Formula, Symmetry, System, Method, Remark, Result
CeMgZr₃N₆, Cmc2₁, (130) surface, ML-r2SCAN, -, ionization energy 3.82 eV
Zr3Cu2Al4, C2/m, (100) surface, ML-r2SCAN, -, work function φ 3.44 eV
Mg₃Be₆In₈Al₂N₁₆, P3̄m1, -, ML-HSE06, -, estimated bandgap 1.78 eV
RbCa₃Zn₆Ag₂₄, P3m1, -, ML-r2SCAN, -, unscreened plasma frequency 4.83 eV
"HfSiYON glass (29.3 at.% Hf, 5.5 at.% Si, 4.3 at.% Y, 30.4 at.% O and 30.4 at.% N)", -, -, ML-r2SCAN, a learned potential made the glass, ε(0) 21.7
CdZn3O4, Cm, "Li on Zn's site, in the growth that favours it most", ML-r2SCAN with HSE06 band edges, further charges may be stable, formation energy with the Fermi level at midgap 1.02 eV
Y₃Pt₇Ca₂, R3̄m, -, ML-r2SCAN, -, estimated bandgap 0.00 eV
BaCuTe₂, P2₁/c, (110) surface, ML-r2SCAN+rVV10, -, work function φ 4.38 eV
"Fm-3m Be2C(111) on R-3c GaBO3(10-11), fit 2", -, -, ML-r2SCAN+rVV10 with HSE06 band edges, -, valence band discontinuity ΔEv (positive if higher in Be₂C) 4.69 eV
Al alloyed with In (T = 550 K), -, -, ML-r2SCAN, -, free energy of solute segregation to grain boundaries -0.51 eV
Y3S4, R3m, -, ML-vdW-DF-cx, -, estimated bandgap 0.00 eV
"LaGaₓSc₁₋ₓO₃ (x = 0.75)–CaₓPb₁₋ₓSnO₃ (x = 0.5) heterointerface, strained to SrTiO₃ (001)", -, -, an ML model of a dielectric-dependent hybrid + SOC, this method failed a lab check, conduction band discontinuity ΔEc (positive if higher in Ca₀.₅Pb₀.₅SnO₃) -2.27 eV